Neural-network predictions for known or invented materials:

[an ML model of a learned potential] amorphous Si73Ti14Y13 oxynitride with 39% N: ρ_mass = 3.16 g cm⁻³
[ML-r2SCAN] Ti4NbN5 (P63/mmc): predicted band-gap energy = 0.00 eV
[ML-r2SCAN] HfH2 on 4H-SiC (0001): interface energy = 1.94 J/m2
[ML-r2SCAN] Cr2GeO8 (Pmn21) (remark: without LO-TO splitting): highest Γ-point phonon frequency = 1086 1/cm